Machine-learning estimates for known or invented materials:

[ML-DFT-r2SCAN] hexagonal Pt3Ni2Y [P6/mmm, No. 191]: cohesion energy calculated with SO coupling = 5.45 eV atom⁻¹
[ML-DFT-r2SCAN] TaCuSn [P63mc]: cohesion energy calculated with SO coupling = 4.74 eV atom⁻¹
[ML-DFT-r2SCAN] rhombohedral Ga2MgLi6 [R-3m, No. 166]: cohesion energy calculated with SO coupling = 2.10 eV atom⁻¹
[ML-DFT-r2SCAN] rhombohedral Al8Zr7MgHf4 [R-3m, No. 166]: cohesion energy calculated with SO coupling = 5.13 eV atom⁻¹
[ML-DFT-r2SCAN] orthorhombic Ga2Nb3Ti [Cmmm, No. 65]: cohesion energy calculated with SO coupling = 5.20 eV atom⁻¹
[ML-r2SCAN+rVV10] tetragonal Mg7Gd5Na4As3 [P4/nmm, No. 129]: cohesion energy calculated with SO coupling = 2.93 eV atom⁻¹
[ML-r2SCAN+rVV10] Ca6Br5Cl7 [Amm2]: cohesion energy calculated with SO coupling = 4.22 eV atom⁻¹
[ML-DFT-r2SCAN] orthorhombic Sn2Pt3Mg3 [Immm, No. 71]: cohesion energy calculated with SO coupling = 3.92 eV atom⁻¹
[ML-DFT-r2SCAN] TlSc3Te3 [Cmce]: cohesion energy calculated with SO coupling = 3.96 eV atom⁻¹
[ML-r2SCAN+rVV10] NaSnLaTe3 [P3m1]: cohesion energy calculated with SO coupling = 3.67 eV atom⁻¹
[ML-DFT-r2SCAN] tetragonal PdCu3Ba2Sb4 [P-4m2, No. 115]: cohesion energy calculated with SO coupling = 3.61 eV atom⁻¹
[ML-r2SCAN+rVV10] W3MoSe2N6 [C2/c]: cohesion energy calculated with SO coupling = 5.94 eV atom⁻¹